# ML estimates (not first-principles results)

[ML-DFT-r2SCAN] ScTiNb3NiAg3 [Cm]: bulk elastic modulus = 129 GPa
[ML-DFT-r2SCAN] Sc4Ti3Mo2Pt3 [I-42m]: bulk elastic modulus = 144 GPa